These calculated values have been blurred a little, so none is exact

approximate HSE06 predicts that the Cl_C-C_Si complex in 4H-carborundum (remark: C_Si–Cl_C can rearrange into a lower defect) has an E_bind for (C_Si–Cl_C)• formed from C_Si× + Cl_C• (energy cost of separating the pair) of 2.44 eV.

approximate HSE06 gives Cl on O's site next to Ga on Zn's site in wurtzite ZnO (space group P63mc) an E_bind for (Cl_O–Ga_Zn)•• formed from Cl_O• + Ga_Zn• (energy cost of separating the pair) of -1.17 eV.